Estimates, from a fitted model

Columns: ML-estimated enthalpy of formation from the elements [eV atom⁻¹]; ML-estimated coefficient of thermal conductivity [W/(m K)]; ML-estimated tensile modulus [gigapascals]; ML-estimated bulk modulus [GPa]; ML-estimated atomic volume [Å³]
ScAgH2CO5 is -1.76 1.4 51 62 10.77
Na<sub>3</sub>AlN<sub>2</sub> is -0.61 4.2 91 65 13.73
ErLi<sub>5</sub>S<sub>4</sub> is -1.74 3.2 80 47 17.37
Sr<sub>2</sub>Na<sub>3</sub>Bi<sub>3</sub>F<sub>16</sub> is -2.99 0.9 67 55 14.31
Pr<sub>5</sub>As<sub>6</sub> is -1.53 2.8 108 80 26.0
gold monofluoride is -0.55 2.0 17.6 29 17.42
K<sub>2</sub>SnH<sub>10</sub>O<sub>8</sub> is -1.35 1.5 38.1 28 9.99
Li<sub>16.37</sub>Si<sub>4</sub>Ni<sub>0.05</sub> is -0.24 2.1 48.4 28 16.00
SiCO<sub>3</sub> is -2.08 9 32.9 17 15.72
InN3 is 0.51 8 66 54 14.39
K<sub>2</sub>ZrTeS<sub>2</sub> is -1.55 1.1 38.5 27 29.7
AsRh2 is -0.47 42 187 200 14.65
As<sub>2</sub>Hg<sub>3</sub> is 0.06 2.3 38.8 43 25.1
Cu1.92O0.9N0.036Br0.144 is -0.54 2.0 37.1 100 13.85
hexagonal ZrCu<sub>3</sub> (space group P6<sub>3</sub>/mmc) is -0.18 26 122 130 14.34
Cs<sub>6</sub>Dy<sub>3</sub>Ga<sub>2</sub>O<sub>3</sub>F<sub>15</sub> is -3.39 0.9 51 40 19.14
MgSb<sub>2</sub>Cu is -0.23 22 60 57 23.4
KPb2Br5 is -1.23 0.39 20.7 16 31.4
monoclinic BeBr<sub>2</sub>O<sub>6</sub> (space group C2/c) is -0.52 2.8 38.3 20 14.18
TiGeRuRh<sub>2</sub> is -0.68 4.0 240 230 14.15
Ni<sub>7</sub>As<sub>4</sub>O<sub>17</sub> is -1.45 7.8 177 150 10.48
Eu2NiO4 is -2.77 4.2 159 150 12.73
Na2TiI6 is -1.09 0.56 14.4 11 38.0
AsSi<sub>2</sub> is -0.12 26 100 55 20.5